Formula  Symmetry  System  Functional  Remark  Result
BeTa on amorphous HfO2 with 2 O/nm² between them  -  -  ML-DFT (r2SCAN)  a learned potential made the glass; this method failed a lab check  effective work function 3.8 eV
LiFeBO3(010) surface  P1  from the bulk band edges  ML-hybrid DFT (HSE06)  -  ionization potential 4.7 eV
Zr3TiC4(0001) surface  R-3m  -  ML-DFT (r2SCAN)  -  E_surf 3.2 J/m2
LiZn4P3  R-3m  neutral lithium-site vacancy, Li-rich conditions  ML-DFT (r2SCAN)  -  E_f 1.5 eV
ErPdAl  Pnma  -  ML-DFT (r2SCAN)  -  ρ(300 K) 30 μΩ-cm
Sb(0001) on Ca-ended CaZrO3(010) (orthorhombic perovskite structure)  -  -  ML-r2SCAN+rVV10 with HSE06 band edges  -  Schottky barrier to the conduction band 3.3 eV
In0.1875Al0.6875Ga0.125N/Ga0.125Al0.875N heterojunction, coherently strained to (0001)-oriented GaN  -  -  ML-HSE06 + SOC  this method failed a lab check  valence band offset (In0.1875Al0.6875Ga0.125N relative to Al0.875Ga0.125N) 0.2 eV
melt-quenched amorphous Si–Sb–Se (35 at.% Si, 2 at.% Sb and 63 at.% Se)  -  -  ML-hybrid DFT (HSE06)  a learned potential made the glass  estimated electronic band gap ignoring tail states 2.9 eV
Sc3Ta8Ti3N2  Cm  -  ML-DFT (r2SCAN)  -  shear modulus μ 57 GPa
CsTeMoAu(001) surface  Cm  -  ML-DFT (r2SCAN)  -  E_surf 0.2 J/m2
KSr2PuO6  P2_1/c  -  ML-DFT (r2SCAN)  -  effective mass (holes) 7 mₑ
Zr5Fe4Ni  P4/mmm  (203) surface  ML-DFT (r2SCAN)  -  E_surf 2.0 J/m2
Cd0.75Hg0.25Te/Mg0.0625Cd0.9375Te heterojunction, coherently strained to (001)-oriented Cd0.1875Mg0.8125Te  -  -  ML-HSE06 + SOC  this method failed a lab check  conduction band offset (Cd0.9375Mg0.0625Te relative to Hg0.25Cd0.75Te) 0.4 eV
Zn3NiSe4  I-42m  -  ML-hybrid DFT (HSE06)  -  estimated energy gap 1.5 eV
melt-quenched amorphous HfZrAlON (18.7 at.% Hf, 12.7 at.% Zr, 6 at.% Al, 43.8 at.% O and 18.8 at.% N)  -  -  ML-DFT (r2SCAN)  a learned potential made the glass  static dielectric constant 23
LiDyW2O8  P2/c  interstitial O  ML-r2SCAN with HSE06 band edges  further charges may be stable; 4f levels left out  E(+1/0) - E_VBM 1.5 eV
Hf3Co2In3  P-62m  -  ML-DFT (r2SCAN)  -  ωp 3.1 eV
SrMnWO6  P2_1/c  -  ML-r2SCAN+U  -  E_f -2.4 eV/atom
CsHg4Ga5Se6S6  P1  -  ML-DFT (r2SCAN)  -  B0 32 GPa
Co3Bi2Sb6(121) surface  Cmcm  -  ML-r2SCAN+rVV10  -  E_surf 0.8 J/m2
R-3m TlBiS2(01-12) on Pnma CaZrO3(010)  -  -  ML-r2SCAN+rVV10  this method failed a lab check  interfacial work of separation 1.0 J/m2
Ag3In/Si(110), with interfacial Zr  -  -  ML-DFT (r2SCAN)  -  interfacial energy 0.6 J/m2
Ga2SeS5(001) surface  P1  -  ML-r2SCAN+rVV10  -  E_surf 0.2 J/m2
β-AlGaO3/β-In0.5Al1.5O3 heterojunction, coherently strained to (−201)-oriented β-AlIn0.25Ga0.75O3  -  -  an ML model of a dielectric-dependent hybrid + SOC  this method failed a lab check  valence band offset (β-AlGaO3 relative to β-Al1.5In0.5O3) -0.2 eV
Zn2VN3  Cmc2_1  copper-on-zinc substitution  ML-hybrid DFT (HSE06)  further charges may be stable  E(+1/0) - E_VBM 0.3 eV
Ti2CCl2/1L-HfSe2 junction  -  -  ML-r2SCAN+rVV10 with HSE06 band edges  this method failed a lab check  Schottky barrier to the conduction band 0.2 eV
La4C7  P2_1/c  carbon-site vacancy, growth conditions giving the lowest defect formation energy  ML-r2SCAN with HSE06 band edges  further charges may be stable  formation energy ΔEf with the Fermi level at the center of the bandgap -0.2 eV
GaP0.875As0.125/In0.875Ga0.125As0.1875P0.8125 heterojunction, coherently strained to (001)-oriented InP  -  -  ML-HSE06 + SOC  this method failed a lab check  conduction band offset (In0.875Ga0.125As0.1875P0.8125 relative to GaAs0.125P0.875) -0.1 eV
C14H20Br2O2  P21/c  -  ML-r2SCAN+rVV10  -  effective mass (holes) 7 mₑ
AgRe/a-SiO2 interface  -  -  ML-DFT (r2SCAN)  a learned potential made the glass  rigid work of separation 0.3 J/m2
O11H10N2  P-1  -  ML-r2SCAN+rVV10  -  electron band mass 14 mₑ
amorphous Al34Cr33Si33 oxide  -  -  ML-DFT (r2SCAN)  a learned potential made the glass  static dielectric constant 6.8